Machine-learning estimates, not calculations

4H-CSi, Au substituting for C adjacent to Li substituting for C / estimated DFT-HSE06 (remark: shallow levels aren't counted) / transition level ε(2-/3-) measured from the VBM: 2.7 eV
rutile SnO2 (P42/mnm), Ca on Sn's site next to interstitial C / ML-predicted DFT-HSE06 (remark: shallow levels aren't counted) / transition level ε(2+/0) measured from the VBM: 2.65 eV
hexagonal La2O3, C substituting for O adjacent to N substituting for O / ML-estimated DFT-HSE06 (remark: shallow levels aren't counted) / transition level ε(-/3-) measured from the VBM: 3.93 eV
sapphire (Al2O3), C substituting for Al adjacent to Te substituting for O / ML-DFT-HSE06 (remark: shallow levels aren't counted) / transition level ε(5+/3+) measured from the VBM: 0.46 eV
HfO4Zr (No. 7), P substituting for Hf adjacent to Si substituting for Hf, ordered alloy phase / surrogate DFT-HSE06 (remark: shallow levels aren't counted) / transition level ε(-/3-) measured from the VBM: 5.03 eV
monoclinic HfO2 (P21/c), Lu on Hf's site next to interstitial Mn / estimated DFT-HSE06 (remark: shallow levels aren't counted) / transition level ε(3+/2+) measured from the VBM: 1.69 eV
AlN, C interstitial defect adjacent to a Cl interstitial defect / ML-DFT-HSE06 (remark: shallow levels aren't counted) / transition level ε(+/0) measured from the VBM: 3.02 eV
zinc-blende ZnSe (F-43m), I on Se's site next to Y on Zn's site / ML-DFT-HSE06 (remark: shallow levels aren't counted) / transition level ε(2+/0) measured from the VBM: 2.31 eV